This document contains no calculations or measurements, only machine-learned estimates of what each named method would give. Some random noise has been added.

With ML-predicted HSE06, the pair dissociation energy (energy needed to split the neutral pair into isolated neutral defects) for the nearest-neighbour configuration of S occupying one Ge site and a substitutional Fe atom in Ge (Fd-3m) is 2.2 eV.
Density functional theory with ML-predicted HSE06 puts the binding energy (energy released when two neutral defects form a neutral pair) for the 1NN complex of Ca occupying one Si site with the Na-on-Si substitution in silicon at 2.8 eV.
The table lists the ML-predicted HSE06 pairwise binding energy for the 1NN complex of Re at a site normally held by Si with Sc occupying one Ge site in SiGe (remark: all defects neutral) as 2.2 eV.
The ML-predicted HSE06 pairwise binding energy for a single Zn interstitial and the F_Ge substitutional defect on neighbouring sites in SiGe (remark: all defects neutral) is 3.40 eV.
Q: What is the ML-predicted HSE06 attachment energy (one extra neutral interstitial joining a neutral cluster, positive if bound) for the H interstitial added to the vacancy-centred SV cluster in germanium? A: 2.2 eV.
We consider one Sr atom in place of a host Si atom and one W atom in an interstitial position side by side in SiGe, ordered as zinc blende (the real alloy is random) (remark: all defects neutral), for which the ML-predicted HSE06 pair binding energy is 2.8 eV.
With exchange and correlation described by ML-predicted HSE06, the overall binding energy for a monovacancy with one As and one Be substituted in its first shell in Ge (Fd-3m) (remark: all defects neutral) is about 2.59 eV.
At the ML-predicted HSE06 level, the sequential binding energy (energy with which the preformed neutral cluster holds one further neutral interstitial) for an interstitial Cl atom trapped by the BiV complex in Si is about 3.19 eV.
Within ML-predicted HSE06, the pairwise binding energy for the Co-on-Si substitution adjacent to Al substituting for Si in silicon (remark: all defects neutral) comes to about 0.4 eV.
The ML-predicted HSE06 trapping energy (energy released when the neutral cluster binds one more neutral interstitial) for one Ti atom in an interstitial position bound to a vacancy whose nearest neighbours include three Al in germanium is 2.6 eV.
The ML-predicted HSE06 number for the defect binding energy (pair and separate parts all uncharged, positive means bound) of Si with the Cr interstitial sitting right next to substitutional Sr on the Si site is 2.8 eV.
For Ti on the Ge sublattice in the first coordination shell of a substitutional Au atom in Ge (remark: all defects neutral), ML-predicted HSE06 gives the defect-pair binding energy as about 0.9 eV.
In the ML-predicted HSE06 description of a vacant site bordered by three C and one Zn in substitutional positions in Si, the total binding energy (fully separated minus clustered, neutral charge states throughout) is 3.56 eV.
Density functional theory with ML-predicted HSE06 puts the binding energy for N on the Ge sublattice immediately neighbouring the Ru_Ge substitutional defect in SiGe (remark: all defects neutral) at about 1.4 eV.
Evaluating the binding energy (separated minus paired, all defects neutral) for Si (Fd-3m) with the In_Si substitutional defect sitting right next to one C atom in an interstitial position with ML-predicted HSE06 gives 1.17 eV.
